{"formula": "orthorhombic Ca3B2P4", "sg": "Pnnm, no. 58", "case": "Li substituting for Ca", "xc": "ML-DD-RSH-CAM", "remark": "further charges may be stable", "(0/-1) level relative to the valence band maximum [eV]": 0.13}
{"formula": "tetragonal YAgMgF6 (yttrium silver magnesium fluoride)", "sg": "P4_2nm, no. 102", "case": "Zr substituting for Y", "xc": "ML-HSE", "remark": "further charges may be stable", "(0/-1) level relative to the valence band maximum [eV]": 4.68}